formula & symmetry & case & functional & remark & result \\
\hline
Mg2SnS4 & Pnma & (010) surface, from the bulk band edges & ML-HSE06 & - & valence band maximum below the vacuum level 6.98 eV \\
Ca₄PAsO & P1̄ & absolute temperature 300 K & ML-r²SCAN & - & κ_lat without phonon-isotope scattering 2.10 W m⁻¹ K⁻¹ \\
(1 1 0) PdRhLa₂ surface & Amm2 & - & ML-r²SCAN+rVV10 & - & surface energy σ 1.13 J/m^2 \\
rhombohedral Al₂O₃ (0001)/orthorhombic KAuO₂ (011) junction & - & - & ML-r²SCAN+rVV10 with HSE06 band edges & - & valence band lineup (Al₂O₃ measured from KAuO₂) -0.73 eV \\
Sn₁₂Ag₄Ni₂₁Hf₃Ca & P1̄ & - & ML-r²SCAN & - & plasma frequency ωp 2.48 eV \\
P4/nmm AgLaOS(001) on I-4 Cu2ZnSnS4(001) & - & - & ML-r²SCAN+rVV10 with HSE06 band edges & - & valence band lineup (AgLaOS measured from Cu₂ZnSnS₄) -0.34 eV \\
melt-quenched amorphous La₄₈Ti₆Ge₃₇S₉ & - & - & ML-r²SCAN+rVV10 & a learned potential made the glass & density 6.04 g/cm3 \\
CdTe (cadmium telluride) & F4̄3m & substitutional Sb impurity at the Te site (SbTe) & ML-HSE06 & further charges may be stable & (+/0) thermodynamic transition level above the valence band edge 0.08 eV \\